film of CoTi on a-ZrO2, with 2 O/nm² at the interface
functional: ML-DFT (r2SCAN)
remark: a learned potential made the glass
work of separation with slabs frozen at the interface geometry: 4.0 J/m2

AlGaN2 (000-1) covered by HfSi
functional: ML-r²SCAN with HSE06 band edges
remark: this method failed a lab check
electron injection barrier: 1.5 eV

glassy Si29.1Ca6.4O64.5
functional: ML-r²SCAN+rVV10
remark: a learned potential made the glass
density: 2.4 g/cm3

rhombohedral Ba6HfMgMn2In3 (11-23) (R3m)
functional: ML-DFT (r2SCAN)
work function φ: 2.5 eV

B in Mo at 650 K
functional: ML-DFT (r2SCAN)
free energy of solute segregation to grain boundaries: -2.9 eV

glassy tungsten-germanium-arsenic (47 at.% W, 30 at.% Ge and 23 at.% As)
functional: ML-r²SCAN with HSE06's shift
remark: a learned potential made the glass; this method failed a lab check
estimated optical band gap (Tauc): 2.1 eV

Cmcm TiSi2(010) on P42/mnm MgF2(100)
functional: ML-r²SCAN+rVV10
remark: this method failed a lab check
ideal work of separation (W_sep): 0.8 J/m2

SiO2/HfO2 (amorphous, oxide dipole layer with Nb/Sc = 50/50)
functional: ML-DFT (r2SCAN)
remark: a learned potential made the glass; this method failed a lab check; the HfO2 is largely crystalline
threshold voltage shift: -0.11 V

triclinic MgGe7Bi6Te19S2 (01-1) (P1)
functional: ML-DFT (PBEsol)
ionization energy: 5.1 eV

monoclinic KEr(SO4)2 (111) (C2)
functional: ML-DFT (r2SCAN)
remark: 4f levels left out
ionization energy: 7.1 eV

monoclinic Ba3CuSn3 (C2/m)
functional: ML-DFT (r2SCAN)
plasma energy: 1.8 eV

rhombohedral MgMnSn2O6 (R3)
functional: ML-r²SCAN+U
average electron effective mass: 0.3 m0

hexagonal Cu9Sn4 (P6_3/mmc)
functional: ML-DFT (r2SCAN)
plasma energy: 5.0 eV

amorphous Nb86Ge14 oxide
functional: ML-r²SCAN+rVV10
remark: a learned potential made the glass
Young's modulus: 62 GPa

4H-SiC (0001) covered by GdSi2
functional: ML-r²SCAN with HSE06 band edges
remark: this method failed a lab check; 4f levels left out
electron injection barrier: 1.1 eV

F-43m ZnTe(110) on Fm-3m ThO2(110)
functional: ML-r²SCAN+rVV10 with HSE06 band edges
band offset VBM(ZnTe) − VBM(ThO2): 2.6 eV

SiO2/HfO2 (amorphous, oxide dipole layer with Ti/B = 75/25)
functional: ML-DFT (r2SCAN)
remark: a learned potential made the glass; this method failed a lab check; the HfO2 is largely crystalline
threshold voltage shift: -0.10 V

orthorhombic CuAu2Hg2 (Cmmm)
functional: ML-DFT (r2SCAN)
shear modulus: 13 GPa

film of Zn3Bi on a-SiO2
functional: ML-DFT (r2SCAN)
remark: a learned potential made the glass; this method failed a lab check
EWF: 4.1 eV

orthorhombic YCoN2 (100) (Amm2)
functional: ML-RPBE
E_ads of CH3 (RPBE): 0.3 eV

SiO2/HfO2 (amorphous, oxide dipole layer with Th/Lu = 75/25)
functional: ML-DFT (r2SCAN)
remark: a learned potential made the glass; this method failed a lab check; the HfO2 is largely crystalline
threshold voltage shift: -0.33 V

YCuGa (C2/m), (111) surface
functional: ML-DFT (r2SCAN)
work function φ: 3.4 eV

monoclinic MnRu3Te4 (Pm), Ru–Mn exchange defect, charge: 0
functional: ML-DFT (r2SCAN)
formation energy of a close antisite pair: 0.6 eV

LaNi4As2 (R-3m)
functional: ML-DFT (r2SCAN)
heat of formation: -0.6 eV atom⁻¹